ML estimates (not first-principles results):

Task: estimate the ML-DFT-r2SCAN result for Li4BaAl2O6 (Pnnm, orthorhombic).
Answer: Debye temperature (Θ_D) 587 K